- AuNb₃S₂Sb₃Se₆ [C2]: ML-r2SCAN+rVV10 formation energy -0.70 eV per atom
- CMgZn [F-43m]: ML-DFT-r2SCAN formation energy 0.23 eV per atom
- Ac₂O₆Rb₃Tl [C2/m]: ML-r2SCANh formation energy -2.18 eV per atom
- CoLa₂ [C2/m]: ML-r2SCAN+rVV10 formation energy 0.02 eV per atom
- Na₈P₇SbSi₄ [C2/c]: ML-r2SCAN+rVV10 formation energy -0.51 eV per atom
- CdGeIn₂P₅Sr₃ [I-4]: ML-r2SCAN+rVV10 formation energy -0.74 eV per atom
- As₅In₆SbSe₃Y₃ [C2/m]: ML-r2SCAN+rVV10 formation energy -0.89 eV per atom
- GaPdTa₄ [P4/mcc]: ML-DFT-r2SCAN formation energy -0.23 eV per atom
- CdCl₆ErRb [P312]: ML-r2SCAN+rVV10 formation energy -2.20 eV per atom
- AsH₂KO₃ [Pmn2₁]: ML-DFT-r2SCAN formation energy -1.34 eV per atom
- Cl₄La₃O₄Sb [Pmm2]: ML-DFT-r2SCAN formation energy -3.03 eV per atom
- Be₂H₁₂Mg₂OsRu [C2/c]: ML-DFT-r2SCAN formation energy -0.24 eV per atom